Estimates, from a fitted model

# ML-estimated E_g [eV]; ML-estimated Young's modulus [gigapascals]
Ag₅H₃O₁₄Te₅ (C2/m) 3.26 38.4
CsCe₂Cu₀.₉Ag₀.₁Se₄ (Cmcm) 1.56 47.8
rubidium tin gold selenide RbSnAuSe₄ 1.56 25.6
SrGa₀.₇Si₆.₃P₁₀ 1.46 87
K0.72Rb0.08Co1.6S2 0.88 40.1
B₀.₉₇Sm₀.₀₃I₃ 3.10 10.3
calcium zinc tantalum oxide Ca₃ZnTa₂O₉ 4.54 181
CsY2Ag1.8K1.2S5 2.45 57
GeSe₅Tb₂ 1.34 74
C₅IO₅Re (Pnma) 2.81 19.6
Ag2CdSnSe3.5O0.5 1.21 34.0
cobalt ruthenium sulfide Co₀.₀₁Ru₀.₉₉S₁.₉₅ 1.35 313
cesium ruthenium iodide Cs₂RuI₆ 1.10 13.9
Mn₀.₄₂TePb₀.₅₈ 0.48 49.1
GdGeKO₄ 5.24 88
Ho1.97Ni0.03Te3 0.79 62
Zn₀.₅₅Ga₀.₄₅P₀.₆S₀.₄ 2.39 116
As0.6Si0.4 1.10 70
Cs₂Se₆Sn₂Zn 2.03 26.1
Nd2TeS6 (P212121) 1.84 61
CsGe₅O₁₂Yb 3.94 105
Gd₃K₃O₂₀S₆Sr₂ 5.48 64
As₂Br₃Yb₄ 1.06 58
rubidium lithium bromide Rb₀.₆Li₀.₄Br 6.68 20.1